These calculated values have been blurred a little, so none is exact.

If approximate r2SCAN is used for Cuᵢ migration in monoclinic HfO₂ (q = +1), the resulting 3D migration energy Em (upper bound) is 2.2 eV.
At the approximate r2SCAN level, the 3D migration energy Em (upper bound) for Mo migration by the interstitial mechanism in InGaAs2 (P-4m2, ordered zinc-blende, charge +2, unpaired electrons: 2) (remark: The search reached its limit of time before it had tried every likely hop, so a lower path is likelier than usual; If the spin changes on the way, to 4 unpaired electrons, the barrier in r2SCAN could be as low as 0.62 eV; If the spin changes on the way, to 4 unpaired electrons, the barrier in HSE06 could be as low as 0.62 eV) is 1.3 eV.
Note on Ca migration by the interstitial mechanism in InGaZnO4 (P2/m, ordered crystalline, charge +2): 3D migration energy Em (upper bound) with approximate r2SCAN is 2.13 eV.
Method: approximate r2SCAN; property: 3D migration energy Em (upper bound); structure: Naᵢ migration in monoclinic HfO₂ (q = +1); value: 2.74 eV.
The upper-bound migration barrier for 2D percolation within the (0 0 1) plane obtained with approximate r2SCAN for Hᵢ migration in θ-Al₂O₃ (q = -1) is about 2.04 eV.
Based on approximate r2SCAN, the 3D migration energy Em (upper bound) for Cᵢ migration in rutile GeO₂ (q = +4) is estimated at about 2.41 eV.
The 3D migration energy Em (upper bound) for Clᵢ migration in anatase TiO₂ (q = -1), according to approximate r2SCAN, is 0.51 eV.
The table lists the approximate r2SCAN 3D migration energy Em (upper bound) for Oᵢ migration in β-Si₃N₄ (q = 0) as about 2.1 eV.
The approximate r2SCAN 3D migration energy Em (upper bound) for Ta migration by the interstitial mechanism in InGaAs2 (P-4m2, ordered zinc-blende, charge +2, unpaired electrons: 1) (remark: The search reached its limit of time before it had tried every likely hop, so a lower path is likelier than usual) is 1.3 eV.
The approximate r2SCAN result for the 3D migration energy Em (upper bound) of vacancy-assisted diffusion of substitutional La on Ga sites in wurtzite GaN (q = -3) is about 3.33 eV.
